Estimated by a model fitted to DFT

* wurtzite OZn [No. 186], interstitial Re (Re$_{\mathrm{i}}$) diffusion, 2+ charge state: ML-estimated r2SCAN meta-GGA migration barrier 1.18 eV
* fluorite-type CaF$_2$ [No. 225], interstitial S (S$_{\mathrm{i}}$) diffusion, neutral charge state: ML-predicted r2SCAN meta-GGA migration barrier 0.57 eV
* w-AlN, Sn–Zr defect pair (Sn$_{\mathrm{Al}}$–Zr$_{\mathrm{Al}}$): surrogate HSE06 hybrid DFT association energy (energy released on pairing) for (Sn$_{\mathrm{Al}}$-Zr$_{\mathrm{Al}}$)′′ from Sn$_{\mathrm{Al}}$′ + Zr$_{\mathrm{Al}}$′ 1.03 eV
* beta-Si3N4 [P63/m], Li on Si's site next to P on Si's site: estimated HSE06 hybrid DFT association energy (energy released on pairing) for Fermi level at the conduction band minimum -2.19 eV
* rutile O$_2$Sn [No. 136], interstitial Zr (Zr$_{\mathrm{i}}$) diffusion, 2+ charge state: ML-estimated r2SCAN meta-GGA migration barrier 1.55 eV
* 4H-CSi, Cl–Ti defect pair (Cl$_{\mathrm{C}}$–Ti$_{\mathrm{Si}}$): ML-estimated HSE06 hybrid DFT (remark: shallow levels aren't counted) charge-state transition level (0/+) under the CBM 0.5 eV
* α-Al2O3 [R-3c], Ge on Al's site next to P on O's site: surrogate HSE06 hybrid DFT association energy (energy released on pairing) for (Ge$_{\mathrm{Al}}$-P$_{\mathrm{O}}$)$^{•••}$ from Ge$_{\mathrm{Al}}^{•}$ + P$_{\mathrm{O}}^{••}$ -0.13 eV
* ordered crystalline GaInO$_4$Zn [No. 10], interstitial Fe (Fe$_{\mathrm{i}}$) diffusion, 4+ charge state: estimated HSE06 hybrid DFT migration barrier 1.2 eV
* monoclinic HfO2 [P21/c], vacancy of O next to interstitial Cu: ML-estimated HSE06 hybrid DFT (remark: shallow levels aren't counted) charge-state transition level (3+/4+) referenced to the VBM 1.53 eV
* β-Ga$_2$O$_3$ [No. 12], interstitial Bi (Bi$_{\mathrm{i}}$) diffusion, 1+ charge state: ML-r2SCAN meta-GGA migration barrier 0.93 eV
* zinc-blende SeZn [No. 216], Se-vacancy-assisted migration of Se-site F, 3+ charge state: estimated HSE06 hybrid DFT migration barrier 1.62 eV
* tetragonal O$_2$Zr [No. 137], Zr-vacancy-assisted migration of Zr-site Hf, 4- charge state: estimated r2SCAN meta-GGA migration barrier 3.12 eV
* MgO [No. 225], Cu–Li defect pair (Cu$_{\mathrm{i}}$–Li$_{\mathrm{i}}$): ML-HSE06 hybrid DFT association energy (energy released on pairing) for neutral defects 1.76 eV
* cuprite (Cu$_2$O), Sn–Fe defect pair (Sn$_{\mathrm{Cu}}$–Fe$_{\mathrm{i}}$): surrogate HSE06 hybrid DFT (remark: shallow levels aren't counted) charge-state transition level (+/2+) under the CBM 1.55 eV
* zircon-type HfO$_4$Si, Mg–P defect pair (Mg$_{\mathrm{Hf}}$–P$_{\mathrm{Hf}}$): ML-HSE06 hybrid DFT (remark: shallow levels aren't counted) charge-state transition level (5−/3−) under the CBM 0.69 eV
* alpha-quartz GeO2 [P3121], Mg on Ge's site next to Na on Ge's site: ML-predicted HSE06 hybrid DFT (remark: shallow levels aren't counted) charge-state transition level (4−/3−) referenced to the VBM 4.8 eV